All results below come from a machine-learned surrogate that estimates what the named method would give; none is a calculation or measurement. Some random noise has been added.

Turning to a vacancy decorated with one Se and one Bi on adjacent substitutional sites in diamond-cubic Ge (Fd-3m), the surrogate HSE06 total binding energy (energy released on assembling the neutral cluster from isolated neutral defects) amounts to 3.72 eV.
In surrogate HSE06, the binding energy (positive if they attract) (between neutral defects) associated with a N atom occupying an As lattice site adjacent to a Zn atom occupying a B lattice site in cubic AsB is about 2.05 eV.
When Al-site Be paired with Al-site In in theta-Al$_2$O$_3$ is treated with surrogate HSE06, the E$_{bind}$ (> 0 is attractive) for neutral defects is about 1.1 eV.
For the Sb(0001)-on-PdCoO2(01-12) interface carrying an amount of H equivalent to 0.38 ML (remark: this method has passed no lab check, and failed one on pairs that react), we find the surrogate r2SCAN+rVV10 film-substrate work of separation (including relaxation, with the impurity remaining on the surface where it is more stable) to be 0.61 J/m2.
For the interfacial segregation energy (energy at the preferred interface site, taking the semiconductor interior as zero) for a substitutional S atom at the junction of AuZn and Ge(001) (remark: an idealized interface), the surrogate r2SCAN value is about -2.36 eV.
In this work, the binding energy of the complex for neutral pair from neutral constituents (positive means attraction) for vanadium on Ga's site next to interstitial Ta in InGaZnO4 (P2/m, an ordered alloy) at the surrogate HSE06 level is 0.3 eV.
If you need the Eb (> 0 is attractive) for neutral pair from neutral constituents for a Mn–P defect pair (Mn_i–P_Si) in Si-I, surrogate HSE06 gives 0.8 eV.
The surrogate r2SCAN result for the energy of segregation (dopant at the optimal interface site minus dopant in the semiconductor) of an interface between ZrNi2Ga and Ge(110) containing a substitutional Al atom (remark: an idealized interface) is -1.3 eV.
Within surrogate r2SCAN, the relaxed work of separation (impurity left on the energetically preferred surface) for the Ni(111)/RuO2(100) junction incorporating 1.4e15 atoms/cm² of Cr (remark: not checked against measurements) comes to 3.74 J/m2.
Density functional theory with surrogate r2SCAN puts the interfacial work of separation for Al(001)/MoSi2(001) with B at a coverage of 1/2 ML between film and substrate (remark: not checked against measurements) at about 2.1 J/m2.
Applied to F at an interstitial site placed at the a-Ta0.7Ga0.3O2.2-on-Si(001) interface (remark: an idealized interface; a learned potential made the glass), surrogate r2SCAN gives the energy of segregation (dopant at the optimal interface site minus dopant in the semiconductor) as -0.8 eV.
For the interface segregation energy (lowest-energy interface site minus semiconductor bulk site) for S occupying one Si site at the interface that Si(111) forms with Ir2Si (remark: an idealized interface), the surrogate r2SCAN value is -1.8 eV.
[surrogate r2SCAN] The separation energy per unit area (after relaxation, impurity kept on the side that minimizes the energy) for the NiAl(110)/Li2O(110) stack with 4.5 atoms of Cl per square nanometre between the layers (remark: not checked against measurements) is 0.3 J/m2.
Estimated relaxed separation work for the Rh(111)/LiF(110) boundary decorated with B at 0.38 monolayer coverage (remark: this method failed a lab check: a work of adhesion's change between two substrates) (surrogate r2SCAN+rVV10): 1.17 J/m2.
The bulk-to-interface segregation energy obtained with surrogate r2SCAN for Zn on a host lattice site at the plane of contact between a-Nb2O5 and Si(001) (remark: an idealized interface; a learned potential made the glass) is -1.3 eV.
Our surrogate r2SCAN estimate of the bulk-to-interface transfer energy (dopant energy at the best interface site minus that in the semiconductor) for an interstitial Li atom in the interfacial region of RhO2/SiGe(001) (remark: an idealized interface) is -1.32 eV.
